# A fitted model's guesses

Hg8Cd3MgO12 (P1), (101) surface | ML-r2SCAN+rVV10 | surface formation energy: 0.62 J/m²
Mn3CrS8 (C2, #5), (11-1) facet | ML-DFT (r2SCAN) | surface formation energy: 0.36 J/m²
Mg2ZnTe3 (Imm2, #44), (100) facet | ML-DFT (r2SCAN) | surface formation energy: 0.35 J/m²
yttrium scandium gallium garnet (P31m, #157), (0001) facet | ML-DFT (r2SCAN) | surface formation energy: 1.23 J/m²